Properties predicted by machine learning for real and hypothetical materials

Calculations on a-SiO2/(Al,Nd)Ox/a-HfO2 (Al:Nd = 75:25 in the interlayer) with ML-r2SCAN (remark: a learned potential made the glass; this method failed a lab check; the HfO2 is largely crystalline) yield a threshold shift of -0.125 V.